Rough figures, taken from calculations and perturbed at random.

Density functional theory with approximate HSE06 hybrid DFT puts the double donor level (2+/1+) above Ev for a nearest-neighbor Se_Si–S_Si pair in Si at 0.7 eV.
Next is vacancy-assisted diffusion of substitutional Mg on Al sites in Al, where approximate r2SCAN meta-GGA puts the Arrhenius activation energy for diffusion at 1.54 eV.
In the approximate r2SCAN meta-GGA description of vacancy-assisted diffusion of substitutional Be on In sites in InP (q = -4) (remark: The guest and the vacancy have formal charges of one sign, so they may repel, and be kept together only by the definition), the maximum E_saddle among steps that move the dopant is about 2.4 eV.
The metastable double donor level (2+/1+) above Ev for a nearest-neighbor Hf_Zr–Cl_O pair in monoclinic ZrO2 (#14), according to approximate r2SCAN meta-GGA, is 0.03 eV.
System: a-Ti0.50Si0.50/Si (wide contact sample 1, dopant: P_Si, plane 5, site 8, NN: 4 Si); functional: approximate r2SCAN (Ansatz, unrelaxed, cells: 2); electron barrier height shift: -0.4 eV.
In the case of a HfNCl/BiITe van der Waals heterostructure, the barrier height for electrons going from BiITe to HfNCl from approximate r2SCAN+rVV10 with HSE06 band edges is 0.44 eV.
In approximate HSE06 + SOC, the barrier height for holes going from Al0.625Ga0.375As to In0.9375Al0.0625P associated with the junction between Ga0.375Al0.625As and Al0.0625In0.9375P, (001) orientation, at the in-plane lattice constant of GaAs is 0.1 eV.
Using approximate r2SCAN meta-GGA, we find that the relative energy of the most stable configuration found at 4.07 Å separation (q = -3, closest pair set to zero) for N on O's site next to Sr on Hf's site in HfO2 (Pca21) is -0.57 eV.
Property: electron barrier height shift; system: silicon contacted by amorphous Co0.50Si0.50 (sample 3) with Ga in place of Si at site 1 of plane 3 (4 neighboring Si atoms) (remark: the film changed); approximate HSE06 + SOC value: 0.32 eV.
Next is C on O's site next to Ti on Al's site in alpha-Al2O3 (R-3c) (remark: C_O–Ti_Al(+7) may not be converged; the host may rearrange around C_O–Ti_Al(+7); C_O(+6) may not be converged), where approximate HSE06 hybrid DFT puts the association energy for C_O (q = +6) + Ti_Al (q = +1) -> (C_O–Ti_Al) (q = +7) (> 0 is attractive) at -2.59 eV.
